| Compound | Space group | System | Functional | Remark | Donor level (+/0) above E_v [eV] |
|---|---|---|---|---|---|
| monoclinic Al₂La₄O₉ | P2₁/c | aluminum-site silicon | ML-r2SCAN with HSE06 band edges | further charges may be stable | 5.19 |
| tetragonal SiS₂ | I-42d | silicon-site nitrogen | ML-DD-RSH-CAM | further charges may be stable | 1.69 |
| triclinic AlRb₃As₂ | P-1 | rubidium-site erbium | ML-hybrid DFT (HSE06) | further charges may be stable; 4f levels left out | 0.85 |
| CdAsP | C2 | Se on P's site | ML-r2SCAN+rVV10 with HSE06 band edges | further charges may be stable | 1.09 |
| tetragonal Zr₂Sr₃O₇ | I4/mmm | zirconium-on-strontium antisite defect | ML-DD-RSH-CAM | further charges may be stable | 5.75 |
| rhombohedral AlCdSbS | R3m | cadmium-on-sulfur antisite defect | ML-hybrid DFT (HSE06) | further charges may be stable | 0.55 |
| Ag3AuSe2 | I4132 | Tb on Ag's site | ML-hybrid DFT (HSE06) | further charges may be stable; 4f levels left out | 0.88 |
| orthorhombic NbZnF₆ | Pmn2₁ | fluorine interstitial | ML-r2SCAN with HSE06 band edges | further charges may be stable | 0.46 |
| rhombohedral ZrS₂ | R-3m | zirconium-site yttrium | ML-hybrid DFT (HSE06) | further charges may be stable | 0.03 |
| In2GaSb3 | I-4m2 | Sb on In's site | ML-hybrid DFT (HSE06) | further charges may be stable | 0.41 |
| tetragonal AlIn₃P₄ | I-42m | phosphorus interstitial | ML-hybrid DFT (HSE06) | further charges may be stable | 1.10 |
| cubic CaO | Fm-3m | interstitial hydrogen | ML-r2SCAN with HSE06 band edges | further charges may be stable | 3.78 |
| o-HfO₂ | Pca2₁ | hafnium-site iron | ML-hybrid DFT (HSE06) | further charges may be stable | 0.59 |
| TiV2O7 | C2/c | Si on V's site | ML-hybrid DFT (HSE06) | further charges may be stable | 0.53 |
| Ca2MnAlS5 | Cmc21 | interstitial S | ML-hybrid DFT (HSE06) | further charges may be stable | 0.51 |
| orthorhombic Mo₃Sc₂O₁₂ | - | molybdenum-site rhenium | ML-r2SCAN with HSE06 band edges | further charges may be stable | 3.78 |
| Li5AgSe3 | C2/c | Cl on Se's site | ML-hybrid DFT (HSE06) | further charges may be stable | 2.54 |
| monoclinic Ba₂AgB₂O₆ | C2/m | silver vacancy | ML-r2SCAN with HSE06 band edges | further charges may be stable | 0.35 |
| monoclinic Cd₂CaRb₂O₄ | Cm | cadmium vacancy | ML-r2SCAN with HSE06 band edges | further charges may be stable | 0.78 |
| orthorhombic InSbO₄ | Cmmm | antimony vacancy | ML-hybrid DFT (HSE06) | further charges may be stable | 1.21 |
| rhombohedral In₂Zn₃S₆ | R-3m | indium-on-zinc antisite defect | ML-r2SCAN+rVV10 with HSE06 band edges | further charges may be stable | 1.34 |
| rhombohedral CaMgC₂O₆ | R-3 | oxygen vacancy | ML-DD-RSH-CAM | further charges may be stable | 4.76 |
| BeNiHfS4 | P4122 | Hf on Be's site | ML-hybrid DFT (HSE06) | further charges may be stable | 1.69 |
| tetragonal GeSi₈C₉ | I-4m2 | silicon-site arsenic | ML-hybrid DFT (HSE06) | further charges may be stable | 2.38 |
| triclinic TiHf₃O₈ | P-1 | oxygen-site chlorine | ML-r2SCAN with HSE06 band edges | further charges may be stable | 3.68 |
| tetragonal WSrO₄ | I4₁/a | oxygen-site carbon | ML-r2SCAN with HSE06 band edges | further charges may be stable | 3.22 |
| cubic SrS | Fm-3m | sulfur-site chlorine | ML-hybrid DFT (HSE06) | further charges may be stable | 3.45 |
| Ba2CdS3 | Pnma | La on Ba's site | ML-r2SCAN with HSE06 band edges | further charges may be stable | 2.94 |
| monoclinic CsOH·3H₂O | P2₁/c | cesium-site strontium | ML-hybrid DFT (HSE06) | further charges may be stable | 6.42 |
| orthorhombic Sc₂CaS₄ | Pnma | scandium-site magnesium | ML-r2SCAN with HSE06 band edges | further charges may be stable | 0.09 |
| Sr3GeO | Pnma | O vacancy | ML-r2SCAN with HSE06 band edges | further charges may be stable | 0.39 |
| tetragonal GaCuS₂ | I-42d | copper-site palladium | ML-hybrid DFT (HSE06) | further charges may be stable | 0.46 |